## amorphous Al₀.₆₈Si₀.₂₈Hf₀.₀₄O₁.₆₆
ML-r2SCAN+rVV10 results
remark: a learned potential made the glass
formation energy per atom: -3.1 eV atom⁻¹

## GaSb₀.₆₂₅As₀.₃₇₅–InSb₀.₂₅P₀.₇₅ heterointerface grown on GaSb(001)
ML-HSE06 with spin–orbit coupling results
remark: this method failed a lab check
conduction band offset Ec(second layer) − Ec(first layer): -0.1 eV

## ZrGe/CdS (10-10) Schottky junction
ML-r2SCAN with HSE06 band edges results
remark: this method failed a lab check
n-SBH: 0.1 eV

## Ca₀.₅Sr₀.₅TiO₃–Sr₀.₅Pb₀.₅Sn₀.₅Ti₀.₅O₃ heterointerface grown on SrHfO₃(001)
an ML model of a dielectric-dependent hybrid with spin–orbit coupling results
remark: this method failed a lab check
conduction band offset Ec(second layer) − Ec(first layer): 0.8 eV

## Cu1 Se4 Si1 Zn1 in I-4, No. 82
ML-HSEsol results
formation energy from the elements: -0.5 eV atom⁻¹

## amorphous Si₀.₅₇Al₀.₂₅Sc₀.₁₈O₁.₇₈
an ML model of a learned potential results
mass density (ρ): 2.6 g cm⁻³

## Ga2O(AsO4) in P-1
ML-HSE06 results
predicted E_gap: 4.1 eV

## amorphous Si₀.₇₅Te₀.₂₂Bi₀.₀₃O₁.₉₈
ML-r2SCAN+rVV10 results
remark: a learned potential made the glass
formation energy per atom: -2.5 eV atom⁻¹

## P42/mnm ZnF2(110) on Pnma GeSe(001)
ML-r2SCAN+rVV10 with HSE06 band edges results
valence band offset Ev(film) − Ev(substrate): -4.7 eV

## amorphous O62Si30Ti8 oxide
an ML model of a learned potential results
mass density (ρ): 2.8 g cm⁻³

## CaO deposited on 4H-SiC
ML-r2SCAN with hybrid band edges results
remark: a learned potential made the glass; this method failed a lab check
conduction band offset (CBO, barrier for electrons): -0.6 eV

## BaAg₂ (011)/HfSe₂ (0001) interface
ML-r2SCAN+rVV10 results
remark: this method failed a lab check
work of separation: 1.0 J/m²

## Ga6 O14 Sr5 in P2₁/c, No. 14
ML-r2SCAN results
direction-averaged coefficient of linear thermal expansion (CLTE) at 300 K: 8 10⁻⁶/K

## B1 La2 N3 Zn2 in Immm, No. 71, (011)-oriented surface
ML-PBEsol results
surface energy γ: 1.1 J/m²

## V₃Ge (100)/Ca₂SnO₄ (010) interface
ML-r2SCAN+rVV10 results
remark: this method failed a lab check
work of separation: 3.5 J/m²

## C15 ZrW₂
ML-r2SCAN+rVV10 results
G: 96 GPa